Machine-learning estimates, not calculations

Ru(10-10) covered by PdSi(111) by surrogate r²SCAN+rVV10 → interfacial work of separation 4.58 J/m²
Pbam Ru5Si3(010) on Fm-3m RbI(100) by surrogate r²SCAN+rVV10 (remark: this method failed a lab check: work of separation) → interfacial work of separation 0.74 J/m²
Fm-3m Rh(110) on Pa-3 RuTe2(100) by surrogate r²SCAN+rVV10 (remark: this method failed a lab check: work of separation) → interfacial work of separation 2.37 J/m²
Fe3Si(100) covered by Ni3Sn4(100) by surrogate r²SCAN+rVV10 → interfacial work of separation 3.87 J/m²